These calculated values have been blurred a little, so none is exact

| Crystal | Symmetry | System | Theory | Remark | Result |
|---|---|---|---|---|---|
| diamond | - | complex of a single C vacancy and one Be atom in place of a host C atom at nearest-neighbour separation | approximate HSE06 | - | transition level above valence band (-1/-2) 2.44 eV |
| wurtzite AlN | - | Be on Al's site next to Li on Al's site | approximate HSE06 | - | transition level above valence band (-1/-2) 1.55 eV |
| zinc-blende GaSb | F-43m | Ga on the Sb site paired with Ga substituting for Sb | approximate HSE06 | at or just beyond a band edge in HSE06 | -3/-4 ionization level above the VBM 1.22 eV |
| zircon-type HfSiO4 | - | F_O-F_O complex | approximate HSE06 | F_O–F_O(0) has rearranged away from the named sites; the host may rearrange around F_O–F_O(0) | +2/0 level relative to the VBM 5.04 eV |
| Si-I | - | nearest-neighbour pair of Se at a site normally held by Si and a single Sb atom replacing Si | approximate HSE06 | - | +2/+1 charge-state transition energy above the VBM 0.23 eV |
| zinc-blende GaAs | - | one Ga atom in place of a host As atom adjacent to one O atom in place of a host As atom | approximate HSE06 | - | thermodynamic charge transition level (+1/0) from the valence band 0.25 eV |
| 4H-SiC | - | nearest-neighbor pair of a V_Si vacancy and P at a Si site | approximate HSE06 | P_Si–v_Si can rearrange into a lower defect | thermodynamic charge transition level (-2/-3) from the valence band 2.84 eV |
| argutite (GeO2) | - | As on Ge's site next to N on O's site | approximate HSE06 | As_Ge–N_O(+6) may not be converged; As_Ge–N_O(+4) has rearranged away from the named sites; As_Ge–N_O(+4) may not be converged; the host may rearrange around As_Ge–N_O(+6) | +6/+4 thermodynamic level (from VBM) -0.27 eV |
| β-Si3N4 | - | carbon at a nitrogen site next to hafnium replacing a silicon atom | approximate HSE06 | some electrons of C_N–Hf_Si(-2) may be the host's own | -1/-2 ionization level above the VBM 5.35 eV |
| cubic CaF2 | - | missing Ca atom paired with a vacancy on the F site | approximate HSE06 | the host may rearrange around v_Ca–v_F(+1) | ε(+1/0) above the valence band maximum 1.28 eV |
| monoclinic ZrO2 | P21/c | Ge on Zr's site next to Nb on Zr's site | approximate HSE06 | - | ε(-1/-2) − E_V 3.8 eV |
| β-Ga2O3 | C2/m | Zn at a site normally held by Ga directly beside Cl substituting for O | approximate HSE06 | - | +1/0 thermodynamic level (from VBM) 0.58 eV |
| InGaZnO4 | P2/m | Ga in place of one Zn atom next to a Li atom occupying a Zn site, an ordered alloy | approximate HSE06 | - | +1/0 ionization level above the VBM 0.01 eV |
| Hf0.5Zr0.5O2 in hafnia's polar orthorhombic form, with Hf and Zr in alternate (001) planes | - | W on Hf's site next to a vacancy of Zr | approximate HSE06 | a level of W_Hf–v_Zr may be missing | location of ε(-2/-3) above the valence band edge 3.7 eV |
| α-quartz SiO2 | - | O_i-O_i pair | approximate HSE06 | - | (0/-1) level measured from the valence band maximum 4.43 eV |
| SiGe, ordered as zinc blende (the real alloy is random) | - | As on Si's site next to interstitial F | approximate HSE06 | As_Si–F_i(+2) can rearrange into a lower defect | +2/0 thermodynamic level (from VBM) 0.05 eV |